VSrFN2 [P1, triclinic], antisite fluorine on the nitrogen sublattice by ML-r2SCAN with HSE06 band edges (remark: further charges may be stable) => trap depth Ec − Et (+/0) 0.45 eV
bismuth scandium oxide BiScO4 [Cmmm, orthorhombic], nitrogen on the oxygen site by ML-r2SCAN with HSE06 band edges (remark: further charges may be stable) => trap depth Ec − Et (+/0) 0.99 eV